Machine-learning estimates, not calculations

- TiAl(101) on MgGa2O4(001) (spinel structure): ML-estimated r²SCAN+rVV10 (remark: this method failed a lab check: a work of adhesion's change between two substrates) interfacial cleavage energy 1.27 J m-2
- BaZrN$_{2}$(001) grown on Ag$_{2}$SiS$_{3}$(001): ML-estimated r²SCAN+rVV10 work of separation (WoS) 0.75 J m-2
- P6/mmm YSi2(11-20) on Pm-3m Ti3AlN(100): ML-estimated r²SCAN+rVV10 work of separation (WoS) 2.42 J m-2
- Y$_{2}$BiO$_{2}$(101) grown on Yb(110): ML-estimated r²SCAN+rVV10 work of separation (WoS) 1.81 J m-2